Predictions of a model fitted to DFT for materials that may not exist (not first-principles results)

Q: What does ML-GGA-PBEsol give for a (01-13) slab of GaFe4Mn in P-3m1?
A: The work function is 4.8 eV.

Q: What does ML-r²SCAN with HSE06's shift give for zirconium hafnium lanthanum oxide glass (Hf/(Zr+Hf+La) = 0.31, La/(Zr+Hf+La) = 0.08) (remark: a learned potential made the glass; this method failed a lab check)?
A: The predicted Tauc gap is 5.2 eV.

Q: What does ML-r²SCAN give for Ir3MgNi4 in R-3m?
A: The shear modulus is 107 GPa.

Task: estimate the ML model of a learned potential result for a-Mg0.71Si0.29O0.645N0.43.
Answer: density 2.9 g/cm³

Task: estimate the ML-r²SCAN+rVV10 result for a (0 1 1) slab of MgBaI4 in P2_12_12_1.
Answer: surface energy 0.2 J/m2

Task: estimate the ML-r²SCAN+rVV10 result for a (11-20) slab of ordered Hg0.5Zn0.5Se0.5S0.5 in R3m (from the bulk band edges).
Answer: ionization potential 5.6 eV

Q: What does ML-r²SCAN give for a (0 1 2) slab of NaTeF5 in Pbcm?
A: The surface energy is 0.2 J/m2.

Task: estimate the ML-HSE result for Al2CdGe2O6 in P-31m.
Answer: static dielectric constant 7